# Properties predicted by machine learning for materials that may not exist

We ran ML-r2SCAN meta-GGA on the (001) surface of Hf7Cu10 (Cmce) and found that its surface energy is 2.1 J/m².